Q: What does an ML model of a dielectric-dependent hybrid + SOC give for a CaSn0.5Ge0.5O3/NaSbO3 heterostructure on a (001) La0.5Y0.5Al0.25Lu0.75O3 substrate (remark: this method failed a lab check)?
A: The conduction band offset (NaSbO3 relative to CaSn0.5Ge0.5O3) is -1.42 eV.

Q: What does ML-r²SCAN give for trigonal VPPbO7 (No. 163)?
A: The compression modulus is 84 GPa.

Q: What does ML-r²SCAN give for MgAu9 (C2/m)?
A: The elastic shear modulus is 23.9 GPa.

Q: What does an ML model of a learned potential give for amorphous silicon-antimony-selenium-sulfur (16 at.% Si, 10 at.% Sb, 52 at.% Se and 22 at.% S)?
A: The density is 3.47 g/cm^3.